Surrogate-model predictions

crystal	functional	remark	work of separation [J/m²]
Pm-3m PrCd(100) on Pm-3n Mo3Si(100)	ML-predicted r2SCAN+rVV10	-	3.23
film of Fd-3m ScNi2(111) on P63/mmc Ti2AlN(0001)	ML-predicted r2SCAN+rVV10	-	4.95
film of Pnma FeB(210) on Pnnm CrB4(101)	ML-predicted r2SCAN+rVV10	-	3.64
film of I4/mmm NbGa3(001) on P42/mnm IrO2(100)	ML-predicted r2SCAN+rVV10	-	3.31
film of Fm-3m LuS(100) on Fm-3m RbF(100)	ML-predicted r2SCAN+rVV10	this method failed a lab check: work of separation	0.96
film of P6/mmm YB2(11-20) on Fd-3m YNi2(100)	ML-predicted r2SCAN+rVV10	-	2.99
film of Pm-3n W(100) on I4/mcm Ta5Si3(211)	ML-predicted r2SCAN+rVV10	-	5.3
Fm-3m LiF(100) on Fm-3m Rb2TeCl6(100)	ML-predicted r2SCAN+rVV10	-	0.14
film of Fm-3m TbN(100) on P4/nmm LiOH(001)	ML-predicted r2SCAN+rVV10	-	1.5
Pm-3n Mo3Ge(110) on R-3c AlF3(11-20)	ML-predicted r2SCAN+rVV10	this method failed a lab check: work of separation	0.91
film of P63/mmc Ti2InN(0001) on Pm-3m HoRh(110)	ML-predicted r2SCAN+rVV10	-	3.51
film of P63/mmc Re(0001) on P63/mcm Ti5Si3(10-10)	ML-predicted r2SCAN+rVV10	-	5.22